Surrogate-model predictions

{"formula": "P63mc ZnS(10-10) [4H polytype] on P42/mnm MgH2(110)", "xc": "ML-predicted r2SCAN+rVV10", "work of separation W_sep [J m-2]": 0.6}